Formula  Method  Remark  Formation energy per atom (ΔE_f) [eV/atom]
a-Si0.5Al0.39Mg0.11O1.7  ML-r2SCAN  a learned potential made the glass  -3.0
a-Si0.71La0.18Sc0.11O1.86  ML-r2SCAN  a learned potential made the glass  -3.1